A fitted model's guesses for possibly hypothetical materials (not calculations):

compound & space group & functional & result \\
\hline
Sr8C4O3 & C2/m, no. 12 & ML-r2SCAN & ε2^inter(0.75 eV) 10.2 \\
Sr3PoO4F2 & Amm2 & ML-r2SCAN & Eg (r2SCAN, no SOC) 3.18 eV \\